Properties predicted by machine learning for materials that may not exist (not simulated directly):

1. Tl3Cu in contact with amorphous HfO2, with 7 O/nm² at the interface: ML-r²SCAN (remark: a learned potential made the glass; this method failed a lab check) WF_eff 5.10 eV
2. Rb2Zn3Te4 (rubidium zinc telluride) (Ibam), at 300 K: ML-r²SCAN lattice thermal conductivity κ_pure of isotopically pure material 0.73 W/m-K
3. WSi2 contact on AlP(001): ML-r²SCAN interface energy E_int 2.05 J/m2
4. melt-quenched amorphous P28Si19Se53: ML-r2SCAN+rVV10 (remark: a learned potential made the glass) formation energy per atom (E_form) -0.20 eV per atom